Approximate values: calculated results with some random noise added.

At the approximate hybrid DFT (HSE06) level, the association energy for neutral defects (positive = bound) for a defect pair of a H interstitial defect and an O vacancy in orthorhombic Si2N2O (Cmc2_1, #36) (remark: the atom fills the vacancy) is about 0.76 eV.
The (+1/-1) charge transition level below the CBM obtained with approximate hybrid DFT (HSE06) for P on C's site next to interstitial C in C (Fd-3m) (remark: P_C–C_i(+1) is lower with its parts further apart; the host may rearrange around P_C–C_i(-1)) is about 3.68 eV.
Based on approximate DFT (r2SCAN), the energy change on moving the impurity from bulk germanium to the interface for Ge on (001) Si with Be substitution for either Ge or Si at the interface (0.84 × 10¹⁴ atoms per square centimeter) is estimated at about 0.2 eV.
This section concerns a solid solution of manganese in copper at a temperature of 900 K, whose strongest segregation energy in approximate DFT (r2SCAN) is -0.76 eV.
In this work, the Schottky barrier height for electrons for the P6/mmm LaCu2 (0001)/Pnma antimony trisulfide (100) interface (remark: this method failed a lab check: a barrier's change between two metals on one substrate) at the approximate r2SCAN+rVV10 with HSE06 band edges level is about 1.2 eV.
The approximate r2SCAN+rVV10 with HSE06 band edges prediction for the VBO (AlPO4 relative to YTaO4) of a P3_121 aluminum phosphate (10-10)/P2/c yttrium tantalate (001) stack is about -1.7 eV.
The approximate r2SCAN (VASP, on a learned potential's structure, coarse mesh) number for the E_seg per defect of a Σ11(113) grain boundary in Rh with B for its tight atom is -0.3 eV.
The CBO (CaO relative to TlCl) for a Fm-3m calcium oxide (100)/Pm-3m thallium chloride (100) stack, according to approximate r2SCAN+rVV10 with HSE06 band edges, is 2.53 eV.
If approximate DFT (r2SCAN) is used for diffusion of Ru-site Re via Ru vacancies in Ru, the resulting solute-vacancy binding energy (positive when binding is favorable) is 0.11 eV.
For Hf on In's site next to interstitial O in bixbyite In2O3 (Ia-3), approximate hybrid DFT (HSE06) gives the association energy for neutral defects (positive = bound) as 0.5 eV.
Turning to an interstitial F atom at the Si0.5Ge0.5-on-Si(111) interface (1.95 × 10¹⁴ atoms per square centimeter) (remark: the alloy is an ordered stand-in), the approximate hybrid DFT (HSE06) dopant energy at the interface relative to that in bulk Si0.5Ge0.5 amounts to about 0.04 eV.
For a solid solution of indium in titanium at a temperature of 750 K, the grain boundary segregation free energy at the approximate DFT (r2SCAN) level of theory is -0.2 eV.
The approximate hybrid DFT (HSE06) data give the association energy for neutral defects (positive = bound) for N on O's site next to Si on Ga's site in InGaZnO4 (P2/m, an ordered alloy) as about 1.7 eV.
Within approximate hybrid DFT (HSE06), the association energy for neutral defects (positive = bound) for a defect pair of S incorporated on the As sublattice and C incorporated on the As sublattice in GaAs comes to 2.26 eV.
Estimated dopant energy at the interface relative to that in bulk Si0.75Ge0.25 for beryllium occupying germanium or silicon sites at the interface of silicon grown on (001)-oriented Si0.75Ge0.25 (0.83 × 10¹⁴ atoms per square centimeter) (remark: the alloy is an ordered stand-in) (approximate DFT (r2SCAN)): about 0.1 eV.
In the case of diffusion of Ta-site Ge via Ta vacancies in bcc Ta, the activation energy for diffusion from approximate DFT (r2SCAN) is about 3.6 eV.
According to approximate DFT (r2SCAN), the work of separation W_sep without relaxation for a film of crystalline MoRe on a-ZrO2, with 7 interfacial O atoms per nm² (remark: a learned potential made the glass) equals 3.2 J m-2.
For a system consisting of diffusion of O-site Cl via O vacancies in monoclinic ZrO2 (triply positive), the approximate hybrid DFT (HSE06) maximum saddle-point energy of jumps in which the solute moves is about 1.51 eV.
